# Machine-learning estimates (not simulated directly)

crystal & space group & system & theory & remark & result \\
\hline
cesium magnesium triiodide & P6$_{3}$/mmc, #194 & - & ML-r2SCAN+rVV10 & - & electron band mass 0.52 m_0 \\
AgSrBSe$_{3}$ & P2$_{1}$, #4 & - & ML-HSE06 & - & ε$_{∞}$ 5.50 \\
a-Si$_{0.7}$P$_{0.3}$O$_{2.15}$ on top of single-layer WS$_{2}$ & - & - & ML-r2SCAN with hybrid band edges & a learned potential made the glass; this method failed a lab check & electron barrier height 2.67 eV \\
Ni$_{25}$GaCr$_{3}$AlB$_{5}$ & P4mm, #99 & (112) facet & ML-r²SCAN & - & γ$_{surf}$ 2.39 J m-2 \\
In$_{0.55}$Hf$_{0.35}$Sn$_{0.1}$O$_{1.725}$ glass & - & - & ML-r2SCAN+rVV10 & a learned potential made the glass & Young's modulus 121 GPa \\
zirconium vanadium silicide (ZrVSi) & I4/mmm, #139 & V/Zr site exchange, charge: 0 & ML-r²SCAN & - & defect formation energy E$_{form}$ of a closely spaced antisite pair 2.00 eV \\
TlGeSe$_{3}$ & P$\bar{1}$, #2 & at T = 300 K & ML-r²SCAN & - & lattice thermal conductivity κ$_{l}$ in the absence of isotopic disorder 0.35 W m⁻¹ K⁻¹ \\
amorphous Te63Nb24Fe13 oxide & - & - & ML-r2SCAN with HSE06's shift & a learned potential made the glass; this method failed a lab check & predicted optical band gap (Tauc) 3.56 eV \\
barium mercury telluride (BaHg$_{4}$Te$_{5}$) & I$\bar{4}$, #82 & - & ML-r²SCAN & - & shear modulus 9.7 GPa \\
manganese beryllium sulfide (Mn$_{4}$Be$_{13}$S$_{16}$) & C2, #5 & temperature: 300 & ML-r²SCAN & - & average lattice thermal conductivity κ$_{L}$ at 300 K without isotope scattering (Boltzmann transport equation, r2SCAN) 19.2 W m⁻¹ K⁻¹ \\
ordered In$_{1.5}$Al$_{0.5}$O$_{3}$ & R$\bar{3}$, #148 & interstitial H atom & ML-DD-RSH-CAM & further charges may be stable & (+/0) level relative to the valence band maximum 4.51 eV \\
Si$_{0.96875}$Ge$_{0.03125}$–Si heterointerface, (001) orientation, at the in-plane lattice constant of AlAs$_{0.875}$Sb$_{0.125}$ & - & - & ML-HSE06 with spin–orbit coupling & this method failed a lab check & ΔE$_{c}$ (Si relative to Si$_{0.96875}$Ge$_{0.03125}$) -0.01 eV \\
dipotassium sodium citrate & P$\bar{1}$, #2 & Br dopant on an O site & ML-HSE06 & further charges may be stable & (0/-) level relative to the valence band maximum 4.04 eV \\
ordered BaIn$_{0.5}$Al$_{3.5}$ & P$\bar{4}$m2, #115 & (112) facet & ML-r2SCAN+rVV10 & - & workfunction 3.65 eV \\
sodium lithium telluride (NaLiTe) & Pnma, #62 & Ca dopant on a Li site, defect formation energy minimized over growth conditions & ML-r2SCAN with HSE06 band edges & further charges may be stable & formation energy ΔE$_{f}$ with the Fermi level at the center of the bandgap 0.28 eV \\
Bi & C2/m & dilute Cr solute & ML-r2SCAN+rVV10 & - & enthalpy of solution from the pure element 1.31 eV \\
K3MnF7 & Cm & - & ML-HSE06 & - & predicted E$_{gap}$ 4.30 eV \\
As$_{0.64}$Te$_{0.36}$ glass & - & - & ML-r2SCAN+rVV10 & a learned potential made the glass & Young's modulus 22.0 GPa \\
CdTe (001) contacted by Yb$_{3}$Ge$_{5}$ & - & - & ML-r²SCAN & - & areal energy density of the interface 0.03 J m-2 \\
In0.6875Al0.3125As/In0.1875Al0.8125As0.4375P0.5625 on GaAs(110) & - & - & ML-HSE06 with spin–orbit coupling & this method failed a lab check & ΔE$_{c}$ (In$_{0.1875}$Al$_{0.8125}$As$_{0.4375}$P$_{0.5625}$ relative to In$_{0.6875}$Al$_{0.3125}$As) 0.26 eV \\
C$_{3}$H$_{5}$Br$_{2}$O$_{4}$PMg & P2$_{1}$/c, #14 & - & ML-r2SCAN+rVV10 & - & electron band mass 6.2 m_0 \\
Pt3Co & P4/mmm & (102) surface & ML-r²SCAN & - & workfunction 5.31 eV \\
ZnSr$_{2}$SbP & Cmc2$_{1}$, #36 & C dopant on a P site & ML-r2SCAN+rVV10 with HSE06 band edges & further charges may be stable & (0/-) level relative to the valence band maximum 0.23 eV \\
intermetallic PdPt & P4/mmm, #123 & Pd$_\text{i}$ migration, path: the easiest & ML-r2SCAN on a learned potential's paths & - & diffusion barrier 0.32 eV \\